Estimates for ideal, clean interfaces

ZrTe(10-11) with a ZrGe(001) overlayer by surrogate r2SCAN+rVV10 → work of separation 2.2 J/m^2
MgAu(111) with a Ti2GaN(0001) overlayer by surrogate r2SCAN+rVV10 → work of separation 3.4 J/m^2
K3Sb(0001) with a LaB6(111) overlayer by surrogate r2SCAN+rVV10 (remark: this method failed a lab check: work of separation) → work of separation 1 J/m^2
Ni3Si(100) with a VTc(100) overlayer by surrogate r2SCAN+rVV10 → work of separation 5.2 J/m^2